Calculated results with some random noise added

## m-zirconia, v_{O}–Ga_{Zr} complex
approximate HSE06 hybrid DFT results
pair binding energy ((Ga_{Zr}–v_{O})[-2] formed from Ga_{Zr}[-1] + v_{O}[-1], energy released on pairing): 1.28 eV